Neural-network predictions (not first-principles results):

At the ML-r2SCAN level, RbSnCrO4 (space group P21/m) shows an average electron effective mass of 0.62 m_0.

According to ML-r2SCAN, an amorphous SiO₂/HfO₂ stack with an oxide layer whose cations are 75% praseodymium and 25% neodymium (remark: a learned potential made the glass; this method failed a lab check; the HfO2 is largely crystalline) has a gate threshold voltage shift of -0.608 V.

At the ML-r2SCAN level, the GaAs(001)–Lu₃Si₅ interface shows an energy per unit interface area of 0.10 J/m².

According to ML-r²SCAN+rVV10, amorphous silicon tantalum scandium oxynitride (Si₀.₅₂Ta₀.₃₇Sc₀.₁₁O₁.₆₈₄N₀.₂₉₇) (remark: a learned potential made the glass) has a density (d) of 4.86 g/cm^3.

At the ML-r2SCAN level, Ti₄V₃Fe₅ (space group Amm2, no. 38) shows a bare plasma frequency ω_pl of 2.45 eV.

At the ML-r2SCAN level, BaSr5Zn12Cu2Ni (space group P4mm) shows an E_f of -0.18 eV atom⁻¹.

At the ML-r²SCAN+rVV10 with HSE06 band edges level, the K(110)/ZrO₂(110) (polar orthorhombic hafnia structure) interface shows a φ_Bn of 1.02 eV.

According to ML-r²SCAN+rVV10 with HSE06 band edges, an Ag(110) contact on Te₂SO₇(110), lattice match 3 (remark: this method failed a lab check) has a φ_Bn of 1.83 eV.

At the ML-r²SCAN+rVV10 level, ordered AlTe₀.₅SeS₀.₅ (space group Aea2, no. 41) (remark: without LO-TO splitting) shows a highest phonon wavenumber at q = 0 (without LO–TO splitting) of 460 cm^-1.

According to ML-HSE06 with spin–orbit coupling, the junction between Al₀.₈₁₂₅Ga₀.₁₈₇₅As₀.₃₇₅Sb₀.₆₂₅ and In₀.₈₇₅Al₀.₁₂₅As₀.₁₂₅P₀.₈₇₅, (001) orientation, at the in-plane lattice constant of InAs (remark: this method failed a lab check) has a conduction band lineup (second layer measured from the first layer) of -0.64 eV.

According to ML-r2SCAN, a-Si₀.₇₁Li₀.₁₈Ge₀.₁₁O₁.₇₃ (remark: a learned potential made the glass) has a static dielectric constant ε_0 of 4.89.

According to ML-r2SCAN, Zn2Ga4Cu2Se3O10 (space group P-1) has an ε_∞ (r2SCAN) of 5.25.

According to ML-r2SCAN, the (103) face of InS₂PN₄ (space group I-4, no. 82) has a γ_surf of 1.00 J/m².

According to ML-HSE06, on the structure from r²SCAN, Gd₃TbS₆ (space group R-3, no. 148) has an ion-clamped dielectric constant of 5.17.

According to ML-r2SCAN, CdMoNbO₆ (space group P4₂nm, no. 102) has an average electron effective mass of 3.3 m_0.

At the ML-HSE06+D3 level, As₂Se₂S (space group R-3m, no. 166) (remark: without LO-TO splitting) shows a highest phonon wavenumber at q = 0 (without LO–TO splitting) of 290 cm^-1.